Surrogate-model predictions for possibly hypothetical materials (not simulated directly):

Compound & Theory & Remark & Predicted optical band gap (Tauc) [eV] \\
\hline
glassy niobium hafnium oxide (Nb₀.₅₂Hf₀.₄₈O₂.₂₆) & ML-r2SCAN with HSE06's shift & a learned potential made the glass; this method failed a lab check & 4.29 \\
glassy Si₁₇.₇Al₁₇B₃.₉O₅₁N₁₀.₄ & ML-r2SCAN with HSE06's shift & a learned potential made the glass; this method failed a lab check & 5.81 \\
glassy silicon niobium oxide (Si₀.₅₄Nb₀.₄₆O₂.₂₃) & ML-r2SCAN with HSE06's shift & a learned potential made the glass; this method failed a lab check & 4.61 \\
glassy tin titanium magnesium oxide (Sn₀.₄₆Ti₀.₃₄Mg₀.₂O₁.₈) & ML-r2SCAN with HSE06's shift & a learned potential made the glass; this method failed a lab check & 3.77 \\
glassy Te-As-S (6 at.% As and 5 at.% S, balance Te) & ML-r2SCAN with HSE06's shift & a learned potential made the glass; this method failed a lab check & 0.49 \\
glassy Lu₂₉.₇Ga₁₄O₃₈.₃N₁₈ & ML-r2SCAN with HSE06's shift & a learned potential made the glass; this method failed a lab check & 3.34 \\
amorphous Al69Ni23P8 oxide & ML-r2SCAN with HSE06's shift & a learned potential made the glass; this method failed a lab check & 4.90 \\
glassy aluminum silicon zirconium oxide (Al₀.₆₇Si₀.₁₈Zr₀.₁₅O₁.₆₆₅) & ML-r2SCAN with HSE06's shift & a learned potential made the glass; this method failed a lab check & 5.67 \\
amorphous Si68Ba23As9 oxide & ML-r2SCAN with HSE06's shift & a learned potential made the glass; this method failed a lab check & 5.90 \\
amorphous Sc50Sb25S25 & ML-r2SCAN with HSE06's shift & a learned potential made the glass; this method failed a lab check & 2.00 \\
glassy Si₃₁.₆B₃.₅Al₃.₅O₃₆.₈N₂₄.₆ & ML-r2SCAN with HSE06's shift & a learned potential made the glass; this method failed a lab check & 5.34 \\
glassy Si₂₅.₃Ca₁₈.₃O₃₁.₆N₂₄.₈ & ML-r2SCAN with HSE06's shift & a learned potential made the glass; this method failed a lab check & 4.93 \\
amorphous Zn49B46Si5 oxide & ML-r2SCAN with HSE06's shift & a learned potential made the glass; this method failed a lab check & 4.32 \\
amorphous Sn59Ti41 oxide & ML-r2SCAN with HSE06's shift & a learned potential made the glass; this method failed a lab check & 3.57 \\
glassy aluminum titanium tantalum silicon oxide (Al₀.₅₉Ti₀.₂Ta₀.₁₃Si₀.₀₈O₁.₇₇) & ML-r2SCAN with HSE06's shift & a learned potential made the glass; this method failed a lab check & 4.42 \\
glassy Si-Ag-Sb (44 at.% Ag and 5 at.% Sb, balance Si) & ML-r2SCAN with HSE06's shift & a learned potential made the glass; this method failed a lab check & 0.97 \\
amorphous Ni59Zn41 oxynitride with 30% N & ML-r2SCAN with HSE06's shift & a learned potential made the glass; this method failed a lab check & 2.58 \\
glassy tantalum bismuth oxide (Ta₀.₆₃Bi₀.₃₇O₂.₁₃) & ML-r2SCAN with HSE06's shift & a learned potential made the glass; this method failed a lab check & 4.16 \\
glassy Ti₂₁.₁Si₁₄.₆O₅₀.₂N₁₄.₁ & ML-r2SCAN with HSE06's shift & a learned potential made the glass; this method failed a lab check & 3.57 \\
glassy Si₂₅.₇B₁₃.₃O₄₀.₃N₂₀.₇ & ML-r2SCAN with HSE06's shift & a learned potential made the glass; this method failed a lab check & 5.40 \\
glassy As-Te-S (37 at.% Te and 21 at.% S, balance As) & ML-r2SCAN with HSE06's shift & a learned potential made the glass; this method failed a lab check & 0.92 \\
amorphous Ni49B30P21 oxide & ML-r2SCAN with HSE06's shift & a learned potential made the glass; this method failed a lab check & 5.09 \\
glassy Se-Ge-Te (30 at.% Ge and 16 at.% Te, balance Se) & ML-r2SCAN with HSE06's shift & a learned potential made the glass; this method failed a lab check & 1.24 \\
glassy tin gallium silicon indium oxide (Sn₀.₃₃Ga₀.₂₅Si₀.₂₂In₀.₂O₁.₇₇₅) & ML-r2SCAN with HSE06's shift & a learned potential made the glass; this method failed a lab check & 2.99 \\